* interface of β-Al$_{0.75}$In$_{0.5}$Ga$_{0.75}$O$_3$ with β-(Al$_x$Ga$_{1-x}$)$_2$O$_3$ (x = 0.25) on β-Al$_{0.25}$In$_{0.25}$Ga$_{1.5}$O$_3$(001): an ML model of a dielectric-dependent hybrid with spin–orbit coupling (remark: this method failed a lab check) electron barrier from the first layer into the second 0.24 eV
* β-Al0.75In0.25GaO3/β-Al0.5In0.5GaO3 on β-AlIn0.25Ga0.75O3(001): an ML model of a dielectric-dependent hybrid with spin–orbit coupling (remark: this method failed a lab check) electron barrier from the first layer into the second -0.49 eV
* interface of BaHf$_x$Ti$_{1-x}$O$_3$ (x = 0.75) with LaScO$_3$ on KNb$_{0.5}$Sb$_{0.5}$O$_3$(001): an ML model of a dielectric-dependent hybrid with spin–orbit coupling (remark: this method failed a lab check) electron barrier from the first layer into the second 1.87 eV
* interface of β-Al$_{1.25}$In$_{0.5}$Ga$_{0.25}$O$_3$ with β-AlIn$_x$Ga$_{1-x}$O$_3$ (x = 0.25) on β-Al$_{0.75}$Ga$_{1.25}$O$_3$(010): an ML model of a dielectric-dependent hybrid with spin–orbit coupling (remark: this method failed a lab check) electron barrier from the first layer into the second 0.28 eV
* LaScO3/Ba0.5Ca0.5Zr0.25Hf0.75O3 on PbSnO3(001): an ML model of a dielectric-dependent hybrid with spin–orbit coupling (remark: this method failed a lab check) electron barrier from the first layer into the second -0.80 eV
* interface of β-(Al$_x$Ga$_{1-x}$)$_2$O$_3$ (x = 0.375) with β-(Al$_x$In$_{1-x}$)$_2$O$_3$ (x = 0.75) on β-Al$_{0.25}$Ga$_{1.75}$O$_3$($\bar{2}$01): an ML model of a dielectric-dependent hybrid with spin–orbit coupling (remark: this method failed a lab check) electron barrier from the first layer into the second 0.37 eV
* interface of Sr$_x$Pb$_{1-x}$SnO$_3$ (x = 0.5) with SrSnO$_3$ on GdScO$_3$(001): an ML model of a dielectric-dependent hybrid with spin–orbit coupling (remark: this method failed a lab check) electron barrier from the first layer into the second -0.10 eV
* interface of SrSn$_x$Ti$_{1-x}$O$_3$ (x = 0.25) with BiYO$_3$ on SrTiO$_3$(001): an ML model of a dielectric-dependent hybrid with spin–orbit coupling (remark: this method failed a lab check) electron barrier from the first layer into the second 1.07 eV
* β-In0.5Ga1.5O3/β-Al1.25In0.5Ga0.25O3 on β-Ga2O3(001): an ML model of a dielectric-dependent hybrid with spin–orbit coupling (remark: this method failed a lab check) electron barrier from the first layer into the second 0.77 eV
* interface of La$_{0.5}$Y$_{0.5}$Al$_{0.25}$Sc$_{0.75}$O$_3$ with KTaO$_3$ on KTaO$_3$(001): an ML model of a dielectric-dependent hybrid with spin–orbit coupling (remark: this method failed a lab check) electron barrier from the first layer into the second -2.67 eV
* interface of KTaO$_3$ with CaZrO$_3$ on YInO$_3$(001): an ML model of a dielectric-dependent hybrid with spin–orbit coupling (remark: this method failed a lab check) electron barrier from the first layer into the second 2.11 eV
* interface of β-Al$_{0.75}$In$_{0.5}$Ga$_{0.75}$O$_3$ with β-(Al$_x$In$_{1-x}$)$_2$O$_3$ (x = 0.75) on β-Ga$_2$O$_3$(001): an ML model of a dielectric-dependent hybrid with spin–orbit coupling (remark: this method failed a lab check) electron barrier from the first layer into the second 0.77 eV
* interface of BaHf$_x$Ti$_{1-x}$O$_3$ (x = 0.75) with LaAlO$_3$ on SrTiO$_3$(001): an ML model of a dielectric-dependent hybrid with spin–orbit coupling (remark: this method failed a lab check) electron barrier from the first layer into the second 1.10 eV
* interface of SrTiO$_3$ with CaHfO$_3$ on KTaO$_3$(001): an ML model of a dielectric-dependent hybrid with spin–orbit coupling (remark: this method failed a lab check) electron barrier from the first layer into the second 2.61 eV
* interface of β-(Al$_x$Ga$_{1-x}$)$_2$O$_3$ (x = 0.125) with β-Al$_{0.75}$In$_{0.5}$Ga$_{0.75}$O$_3$ on β-Al$_{1.5}$In$_{0.5}$O$_3$(010): an ML model of a dielectric-dependent hybrid with spin–orbit coupling (remark: this method failed a lab check) electron barrier from the first layer into the second -0.30 eV
* interface of β-(Al$_x$Ga$_{1-x}$)$_2$O$_3$ (x = 0.75) with β-Al$_{0.5}$In$_{0.25}$Ga$_{1.25}$O$_3$ on β-Al$_{0.75}$In$_{0.25}$GaO$_3$(001): an ML model of a dielectric-dependent hybrid with spin–orbit coupling (remark: this method failed a lab check) electron barrier from the first layer into the second -1.08 eV